Estimated by a model fitted to DFT

1. monoclinic ZrO2, Al_Zr substitution paired with an As_Zr substitution: surrogate HSE06 (remark: shallow levels aren't counted) position of the -2/-4 level above the VBM 4.71 eV
2. hexagonal GaN, As_N-Cr_i complex: estimated HSE06 (remark: shallow levels aren't counted) +2/+1 level relative to the VBM 1.75 eV
3. hexagonal La2O3, Ba_La-Hf_La pair: estimated HSE06 (remark: shallow levels aren't counted) thermodynamic 0/-2 level above the valence band 4.97 eV
4. zinc-blende AlAs, C replacing an As atom paired with a Ca_Al substitution: ML-estimated HSE06 (remark: shallow levels aren't counted) energy of the 0/-1 transition above the valence band top 0.34 eV